Estimates, from a fitted model

# ML-estimated band gap energy [eV]; ML-estimated ΔH_f [eV/atom]; ML-estimated melting temperature T_m [kelvin]
scandium chromate is 2.43 -2.33 1234
LuSbSe2O is 0.86 -1.68 1323
Cs2NaHo0.97Dy0.03Cl6 is 7.02 -2.50 1094
S6As2Pb is 1.85 -0.19 774
Li14As2N6O3 is 3.81 -1.06 1186
DyNd(SbO4)2 is 3.94 -2.66 1985
Ba3Zn5Se3I4O15 is 4.04 -1.74 1157
Ag1.8Li0.2WO4 (I-42m) is 3.05 -1.43 964
Li2Al2SnS6 (Fdd2) is 3.33 -1.18 1103
AlP2 is 1.41 -0.50 1422
N1.6O0.4SeS2Cl2 is 2.47 0.01 335
Rb3Bi2Cl9 is 3.02 -1.58 848
KPAg2Se4 is 2.15 -0.45 891
Pt0.75Sn0.25P2S6 is 1.78 -0.33 828
CuGaS0.18Se1.82 (I-42d) is 1.71 -0.59 1289
CuSi4P4 is 1.60 -0.24 1200
Rb0.6Tl0.4FeS2 is 1.02 -0.79 1047
AgYGe0.2Si0.8S4 is 2.96 -1.24 1293
La0.35Ga0.65As is 0.49 -0.81 1399
KScSe2 is 2.43 -1.84 1592
Cs0.04Rb0.96AuI3 is 1.08 -0.72 714
O7Os2Pb2 is 0.18 -1.22 1451
Zr9Ga2Mo3N20 is 1.71 -1.21 2031
FePN2 (Pna21) is 2.20 -0.41 1537
FeBi(SeS3)3 is 1.23 -0.17 613
AgBr2IRb2 is 3.35 -1.43 730
Pb0.95Rh0.05Se is 0.23 -0.48 1280
Ba2NaEr2AlSe7 is 2.49 -1.94 1496
Si0.96Ge0.04Sn is 0.83 0.03 903
NaGaSe2 is 2.93 -1.02 1042
Ce2CrBr9 is 2.60 -1.86 895